Surrogate-model predictions

ML-predicted r²SCAN+rVV10 predicts that Be(10-10) [P6_3/mmc] covered by Pd3S(001) [Cmcm] has an interface separation energy of 3.27 J/m².

ML-predicted r²SCAN+rVV10 predicts that Pm-3m FeNi3(111) on P42/mnm TaO2(101) has an interface separation energy of 2.91 J/m².

ML-predicted r²SCAN+rVV10 gives Ca(001) on a B-ended ReB2(0001) substrate (remark: this method has passed no lab check, and failed one on pairs that react) a work of interfacial separation per unit area of 2.72 J/m².

ML-predicted r²SCAN+rVV10 predicts that Fm-3m Ca(100) on I4/mmm Na2HgO2(001) (remark: this method failed a lab check: work of separation) has an interface separation energy of 0.94 J/m².

ML-predicted r²SCAN+rVV10 predicts that RbSmS2(11-20) [R-3m] covered by LiBr(100) [Fm-3m] has an interface separation energy of 0.41 J/m².

ML-predicted r²SCAN+rVV10 predicts that Ag3AsS4(010) [Pmn2_1] covered by TiH2(101) [I4/mmm] (remark: this method failed a lab check: work of separation) has an interface separation energy of 1.24 J/m².

ML-predicted r²SCAN+rVV10 gives P4/nmm HfSiS(001) on P6222 NbGe2(0001) an interface separation energy of 1.04 J/m².

ML-predicted r²SCAN+rVV10 predicts that HgF2(111) [Fm-3m] covered by CuSe2(010) [Pnnm] (remark: this method failed a lab check: work of separation) has an interface separation energy of 0.74 J/m².